Estimated by a model fitted to DFT

ML-HSE06 predicts that the As<sub>Hf</sub>-Br<sub>O</sub> associate in monoclinic HfO<sub>2</sub> in P2<sub>1</sub>/c, no. 14 (remark: shallow levels aren't counted) has a transition level (2+/0) above E<sub>v</sub> of 3.08 eV.